Estimated by a model fitted to DFT

{"compound": "TiSi2(010) (Fddd)/B27-TiB(210)", "method": "surrogate r²SCAN+rVV10", "work of separation [J/m²]": 3.97}
{"compound": "Cr(110) on LaScO3(001) (orthorhombic perovskite structure)", "method": "surrogate r²SCAN+rVV10", "remark": "this method failed a lab check: a work of adhesion's change between two substrates", "work of separation [J/m²]": 2.1}
{"compound": "rhombohedral NiS(10-11)/tetragonal CuAl2(101)", "method": "surrogate r²SCAN+rVV10", "work of separation [J/m²]": 1.98}
{"compound": "Pnma Co2Si(100) on P63mc MgTe(10-10)", "method": "surrogate r²SCAN+rVV10", "remark": "this method failed a lab check: work of separation", "work of separation [J/m²]": 1.52}
{"compound": "β-Mo2N(001)/β-TeO3(11-20)", "method": "surrogate r²SCAN+rVV10", "remark": "this method failed a lab check: work of separation", "work of separation [J/m²]": 4.72}
{"compound": "monoclinic Nb2Se(100)/hexagonal Nb2AlC(10-10)", "method": "surrogate r²SCAN+rVV10", "work of separation [J/m²]": 1.85}
{"compound": "tetragonal MoO2(100)/orthorhombic SiS2(100)", "method": "surrogate r²SCAN+rVV10", "remark": "this method failed a lab check: work of separation", "work of separation [J/m²]": 0.21}
{"compound": "delafossite PtCoO2(0001)/hexagonal CaAgAs(10-10)", "method": "surrogate r²SCAN+rVV10", "remark": "this method failed a lab check: work of separation", "work of separation [J/m²]": 3.81}